ML estimates for known or invented materials (not calculations).

ML-r²SCAN+U and HSE06 gives SnP2O8 [C2/c] a static dielectric constant of 5.38. ML-r2SCAN meta-GGA predicts that double perovskite NbGaCa₂O₆ has a static dielectric constant of 27.3. ML-r2SCAN meta-GGA predicts that InCa₂GeN [No. 11] has a static dielectric constant of 25.0. ML-r²SCAN+U and HSE06 predicts that Mg3CoO4 [Pmn21] has a static dielectric constant of 6.33. ML-r²SCAN+U gives Al₂MoO₆ (aluminum molybdenum oxide) [No. 132] a static dielectric constant of 29.8. ML-r²SCAN+U, with HSE06's ε∞ gives potassium pyrovanadate [No. 19] a static dielectric constant of 7.7. ML-HSE06 hybrid DFT predicts that lutetium pyrosilicate [No. 12] has a static dielectric constant of 8.6. ML-r2SCAN meta-GGA gives Cd₂CS₄ [No. 70] a static dielectric constant of 11.1. ML-HSE06 hybrid DFT gives Fe₁₇O₁₈ (iron oxide) [No. 2] a static dielectric constant of 17.3. ML-r2SCAN meta-GGA gives Sr₂ZnMoO₆ (strontium zinc molybdenum oxide) [No. 87] a static dielectric constant of 33.0. ML-r²SCAN and r²SCAN+rVV10 gives In₄Ba₅Te₄S₇ [No. 44] a static dielectric constant of 12.0. ML-r2SCAN meta-GGA gives TiSi₇C₈ [No. 216] a static dielectric constant of 11.2. ML-r2SCAN meta-GGA gives FeTe2 [Pnnm] a static dielectric constant of 26.6. ML-r2SCAN meta-GGA gives ZnScAlO₄ (zinc scandium aluminum oxide) [No. 74] a static dielectric constant of 12.8. ML-r2SCAN meta-GGA predicts that Rb₂SnI₆O₁₈ [No. 148] has a static dielectric constant of 11.1. ML-r²SCAN+U predicts that yttrium orthovanadate [No. 12] has a static dielectric constant of 11.4. ML-r²SCAN+U and PBEsol+U predicts that MnPbO₄ (manganese lead oxide) [No. 65] has a static dielectric constant of 24.0. ML-r2SCAN meta-GGA gives Bi₂BeO₄ (bismuth beryllium oxide) [No. 12] a static dielectric constant of 35.9. ML-r²SCAN and r²SCAN+rVV10 gives In₃AsP₂ [No. 9] a static dielectric constant of 13.4. ML-r2SCAN meta-GGA predicts that magnesium oxalate [No. 14] has a static dielectric constant of 5.71. ML-r²SCAN and HSE06 gives SrMg₃Ga₂F₁₆ (strontium magnesium gallium fluoride) [No. 2] a static dielectric constant of 7.5. ML-r2SCAN meta-GGA predicts that La2SnS5 [P21/c] has a static dielectric constant of 19.2. ML-r2SCAN meta-GGA predicts that ZnPdO3 [R-3] has a static dielectric constant of 15.2. ML-r²SCAN+U, with HSE06's ε∞ predicts that AgCoF₃ (silver cobalt fluoride) [No. 2] has a static dielectric constant of 7.8. ML-r²SCAN+U and HSE06 predicts that CuMg11Ni12O24 [Cm] has a static dielectric constant of 11.7. ML-r2SCAN meta-GGA predicts that Ce₃O₃N₂ [No. 63] has a static dielectric constant of 32.9. ML-r²SCAN+U, with HSE06's ε∞ gives LaTi₂RbO₆ (lanthanum titanium rubidium oxide) [No. 2] a static dielectric constant of 15.5. ML-r2SCAN meta-GGA predicts that NiSn₆O₈ (nickel tin oxide) [No. 225] has a static dielectric constant of 13.8. ML-r²SCAN and HSE06 predicts that EuGd₄AmO₉ (europium gadolinium americium oxide) [No. 115] has a static dielectric constant of 17.1. ML-r2SCAN meta-GGA gives TiSrSiO₅ [No. 15] a static dielectric constant of 47.1. ML-r²SCAN and r²SCAN+rVV10 predicts that Rb₂CaThS₄ (rubidium calcium thorium sulfide) [No. 10] has a static dielectric constant of 10.7. ML-r2SCAN meta-GGA gives Sr₂Ca₂P₃ (strontium calcium phosphide) [No. 12] a static dielectric constant of 14.4.